Surrogate-model predictions

crystal, space group, case, functional, remark, result
diamond-cubic Ge, Fd3̄m, strontium–tungsten defect pair (Sr_Ge–W_Ge), surrogate DFT-HSE06, shallow levels aren't counted, donor level (+1/0) above Ev 0.13 eV
ferroelectric orthorhombic HfO₂, -, indium–silicon defect pair (In_Hf–Si_O), estimated DFT-HSE06, shallow levels aren't counted, transition level (+1/-1) below Ec 2.87 eV